ML estimates for real and hypothetical materials

ML-r2SCAN run on YNiZnGe2 [I-4m2] finished: ΔH_f = -0.58 eV atom⁻¹